Ca<sub>6</sub>V<sub>3</sub>GaO<sub>16</sub> (calcium vanadium gallium oxide) (C2); ML-DFT (r2SCAN); ionic dielectric constant 8
Rb<sub>2</sub>Mn<sub>3</sub>Se<sub>4</sub> (rubidium manganese selenide) (Ibam); ML-r²SCAN+rVV10 and HSE06; ionic dielectric constant 3.2
Ca<sub>3</sub>V<sub>6</sub>CdC<sub>4</sub>O<sub>27</sub> (C2/c); ML-r²SCAN+U and HSE06; ionic dielectric constant 6
Cd<sub>5</sub>MgS<sub>6</sub> (cadmium magnesium sulfide) (C2/m); ML-r²SCAN and r²SCAN+rVV10; ionic dielectric constant 16